Machine-learning estimates, not calculations

| Compound | Symmetry | System | Functional | Remark | Result |
|---|---|---|---|---|---|
| wurtzite GaN | P63mc | As on N's site next to La on Ga's site | ML-estimated HSE06 | shallow levels aren't counted | transition level ε(+1/+2) measured from the VBM 0.47 eV |
| GaAs | F-43m | C migration by the vacancy mechanism, zinc-blende, on As's site, paired with a vacancy of As, charge -2 | ML-r2SCAN | - | migration barrier 2.51 eV |
| diamond-cubic C | - | vanadium interstitial migration, +2 charge state | ML-r2SCAN | - | migration barrier 2.2 eV |
| zircon-type HfSiO$_4$ | - | tantalum interstitial migration, +3 charge state | ML-predicted r2SCAN | - | migration barrier 0.96 eV |
| HfO$_2$ | Pca2$_1$ | lithium–tungsten complex (Li$_{\mathrm{Hf}}$–W$_{\mathrm{Hf}}$) | ML-predicted HSE06 | - | E$_{bind}$ for (Li$_{\mathrm{Hf}}$–W$_{\mathrm{Hf}}$)[+2] formed from Li$_{\mathrm{Hf}}$[0] + W$_{\mathrm{Hf}}$[+2] (> 0 is attractive) 0.51 eV |
| Si | - | lithium–nitrogen complex (Li$_{\mathrm{i}}$–N$_{\mathrm{i}}$) | ML-predicted HSE06 | - | E$_{bind}$ for neutral defects (> 0 is attractive) 1.66 eV |
| sapphire (Al$_2$O$_3$) | - | selenium–tin complex (Se$_{\mathrm{O}}$–Sn$_{\mathrm{Al}}$) | ML-estimated HSE06 | - | E$_{bind}$ for p-type limit, E$_F$ = E$_v$ (> 0 is attractive) -1.14 eV |
| α-quartz GeO$_2$ | - | nitrogen interstitial migration, -3 charge state | ML-estimated r2SCAN | - | migration barrier 1.64 eV |
| AlN | - | oxygen–zirconium complex (O$_{\mathrm{N}}$–Zr$_{\mathrm{Al}}$) | estimated HSE06 | shallow levels aren't counted | transition level ε(+1/+2) measured from the VBM 3.62 eV |
| rutile SnO$_2$ | - | germanium–lithium complex (Ge$_{\mathrm{Sn}}$–Li$_{\mathrm{Sn}}$) | estimated HSE06 | shallow levels aren't counted | transition level ε(+1/+2) measured from the VBM 0.25 eV |
| bcc Ta | - | phosphorus–vacancy pair moving on the tantalum sublattice | surrogate r2SCAN | - | migration barrier 1.23 eV |
| ZrSiO4 | I41/amd | Nb on Si's site next to Sr on Si's site | ML-HSE06 | - | E$_{bind}$ for neutral defects (> 0 is attractive) 3.34 eV |
| WSe2 | P63/mmc | Ge migration by the interstitial mechanism, bulk 2H, charge +2 | ML-estimated HSE06 | - | migration barrier 1.42 eV |
| hexagonal BN | - | boron vacancy adjacent to a vanadium interstitial defect | estimated HSE06 | - | E$_{bind}$ for (V$_{\mathrm{B}}$–vanadium$_{\mathrm{i}}$)[0] formed from V$_{\mathrm{B}}$[-1] + vanadium$_{\mathrm{i}}$[+1] (> 0 is attractive) 6 eV |
| 4H-SiC | - | magnesium–strontium complex (Mg$_{\mathrm{Si}}$–Sr$_{\mathrm{Si}}$) | ML-predicted HSE06 | shallow levels aren't counted | transition level ε(0/+1) measured down from the CBM 2.82 eV |
| zinc-blende GaP | F-43m | vacancy of Ga next to interstitial C | ML-estimated HSE06 | shallow levels aren't counted | transition level ε(-2/-1) measured from the VBM 1.73 eV |
| monoclinic ZrO$_2$ | P2$_1$/c | arsenic–gallium complex (As$_{\mathrm{O}}$–Ga$_{\mathrm{Zr}}$) | ML-predicted HSE06 | shallow levels aren't counted | transition level ε(0/+2) measured from the VBM 2.68 eV |
| 2H-MoS$_2$ | - | indium–tin complex (In$_{\mathrm{Mo}}$–Sn$_{\mathrm{Mo}}$) | ML-estimated HSE06 | - | E$_{bind}$ for (In$_{\mathrm{Mo}}$–Sn$_{\mathrm{Mo}}$)[-3] formed from In$_{\mathrm{Mo}}$[-2] + Sn$_{\mathrm{Mo}}$[-1] (> 0 is attractive) -0.57 eV |
| fluorite CaF$_2$ | - | carbon–lithium complex (C$_{\mathrm{Ca}}$–Li$_{\mathrm{i}}$) | surrogate HSE06 | - | E$_{bind}$ for (C$_{\mathrm{Ca}}$–Li$_{\mathrm{i}}$)[-1] formed from C$_{\mathrm{Ca}}$[-2] + Li$_{\mathrm{i}}$[+1] (> 0 is attractive) 2.06 eV |
| alpha-quartz SiO$_2$ | - | arsenic–boron complex (As$_{\mathrm{Si}}$–B$_{\mathrm{Si}}$) | ML-HSE06 | shallow levels aren't counted | transition level ε(0/+1) measured from the VBM 0.73 eV |
| cubic ZnS | - | cadmium–hafnium complex (Cd$_{\mathrm{Zn}}$–Hf$_{\mathrm{Zn}}$) | ML-HSE06 | shallow levels aren't counted | transition level ε(+1/+2) measured from the VBM 2.46 eV |
| zinc-blende InP | F-43m | N on P's site next to Nb on In's site | surrogate HSE06 | - | E$_{bind}$ for neutral defects (> 0 is attractive) 0.34 eV |
| bixbyite In$_2$O$_3$ | - | vacancy–sodium complex (V$_{\mathrm{O}}$–Na$_{\mathrm{i}}$) | ML-estimated HSE06 | - | E$_{bind}$ for n-type limit, E$_F$ = E$_c$ (> 0 is attractive) -0.03 eV |
| zincblende Si$_{0.5}$Ge$_{0.5}$ | - | oxygen–oxygen complex (O$_{\mathrm{Si}}$–O$_{\mathrm{i}}$), an ordered alloy | ML-predicted HSE06 | - | E$_{bind}$ for neutral defects (> 0 is attractive) 1.08 eV |